Machine-learning estimates, not calculations

According to ML-estimated HSE06, Re_Ti-Na_Ti in tetragonal STO (I4/mcm) (remark: shallow levels aren't counted) has a (2-/3-) level's depth below the conduction band minimum of 0.37 eV. According to ML-estimated HSE06, F_i-S_O in bixbyite indium(III) oxide (remark: shallow levels aren't counted) has a (3+/1+) level's depth below the conduction band minimum of 1.56 eV. At the estimated HSE06 level, Zr_Ga-As_Ga in gallium(III) nitride (remark: shallow levels aren't counted) shows a (3+/1+) level's depth below the conduction band minimum of 1.32 eV. According to surrogate HSE06, O_i-N_i in α-beryllia (remark: shallow levels aren't counted) has a (1+/0) level's depth below the conduction band minimum of 6.56 eV. According to estimated HSE06, H_i-Ni_Si in silicon (remark: shallow levels aren't counted) has a (0/1-) level's depth below the conduction band minimum of 0.34 eV. At the ML-estimated HSE06 level, O on C's site next to interstitial Cr in C (Fd-3m) (remark: shallow levels aren't counted) shows a (1+/0) level's depth below the conduction band minimum of 2.82 eV. According to ML-estimated HSE06, Li on Si's site next to Zr on Si's site in α-quartz SiO2 (P3221) (remark: shallow levels aren't counted) has a (1+/0) level's depth below the conduction band minimum of 6.21 eV. At the ML-HSE06 level, Al on Si's site next to I on Si's site in 4H-SiC (P63mc) (remark: shallow levels aren't counted) shows a (0/1-) level's depth below the conduction band minimum of 0.36 eV. At the ML-predicted HSE06 level, Br on O's site next to interstitial Ni in rutile SnO2 (P42/mnm) (remark: shallow levels aren't counted) shows a (2+/1+) level's depth below the conduction band minimum of 0.77 eV. According to ML-predicted HSE06, Mn on Al's site next to interstitial Cu in α-Al2O3 (R-3c) (remark: shallow levels aren't counted) has a (1-/2-) level's depth below the conduction band minimum of 0.25 eV.